A fitted model's guesses for materials that may not exist

When ErAl2N3 [Imm2] is calculated with ML-r2SCAN+rVV10, the shear modulus is 77 GPa.

When LiMgAlWN4 [Pc] is calculated with ML-r2SCAN, the electronic permittivity by r2SCAN is 4.83.

When Cs2Hg3TiF12 [P21/c] is calculated with ML-r2SCAN, the shear modulus is 11.7 GPa.

When Mg2HgTe3 [Fdd2] (temperature: 300) is calculated with ML-r2SCAN, the mean lattice thermal conductivity with one isotope of each element at 300 K by the Boltzmann equation in r2SCAN is 1.09 W/(m K).

We ran ML-r2SCAN on Ba2SrCaSi2O8 [P-3m1] and found that its formation energy is -3.29 eV per atom.

We ran ML-r2SCAN on Hf3TiMnC2 [C2/m] and found that its plasma frequency is 2.05 eV.

When monolayer SnSe on IrO2(110) is calculated with ML-r2SCAN+rVV10, the unrelaxed work of separation is 2.49 J/m².

We ran ML-r2SCAN+U+rVV10 on Ni10Al11SiO23(OH) [Pm] and found that its predicted band gap is 0.79 eV.

We ran ML-r2SCAN with HSE06 band edges on Br_{i} in CaSiO3 (calcium metasilicate) [P-1] (optimal growth conditions for forming the defect) (remark: further charges may be stable) and found that its formation energy with Fermi level in mid gap is 2.82 eV.

We ran ML-r2SCAN+rVV10 on Ga(001) (Cmce) with a Ba3TiS5(001) (I4/mcm) overlayer (remark: this method failed a lab check) and found that its work of separation is 0.83 J/m².

When a (01-1) slab of Ca(BrO3)2 [P-1] is calculated with ML-r2SCAN+U+rVV10, the ionization energy is 7.61 eV.

We ran ML-r2SCAN+rVV10 on glassy 49.6B2O3·18.5Al2O3·31.9SiO2 (remark: a learned potential made the glass) and found that its density is 2.09 g/cm³.